Fe2O(SO4)2 in C2/m, No. 12
functional: ML-HSE06
optical dielectric constant: 3.26

KTb2CuS4 in Cmcm
functional: ML-r2SCAN and r2SCAN+rVV10
optical dielectric constant: 5.90

Zr3RuMo8O32 in C2, No. 5
functional: ML-r²SCAN
r2SCAN high-frequency relative permittivity: 4.43

Sr2Bi2O2Te3 in C2/m
functional: ML-r²SCAN
r2SCAN high-frequency relative permittivity: 11.5

TlAl31N32 in P-43m, No. 215
functional: ML-HSE06
optical dielectric constant: 4.25

TbInO3 in Pnma
functional: ML-r²SCAN
optical dielectric constant: 4.32

K2Ca2SbP in P4mm, No. 99
functional: ML-r²SCAN
r2SCAN high-frequency relative permittivity: 5.35

Ce(SO4)(OH) in P2_1/c, No. 14
functional: ML-r2SCAN+U and HSE06
optical dielectric constant: 2.95